Machine-learning estimates, not calculations

estimated r²SCAN+rVV10 run on Si2N2O(110) (sinoite structure)/Hf(0001) interface (remark: this method failed its lab check) finished: work of separation W_sep = 2.77 J m⁻²
estimated r²SCAN+rVV10 run on SrTiO3(100) (Pm-3m) deposited on GaSe(0001) (P-6m2) finished: work of separation W_sep = 0.35 J m⁻²
estimated r²SCAN+rVV10 run on Bi2MgO6(110) (P42/mnm) deposited on VFeSb(110) (F-43m) finished: work of separation W_sep = 4.57 J m⁻²
estimated r²SCAN+rVV10 run on Pm-3m TiIr3(100) on P63mc BeO(10-10) (remark: this method failed a lab check: work of separation) finished: work of separation W_sep = 1.63 J m⁻²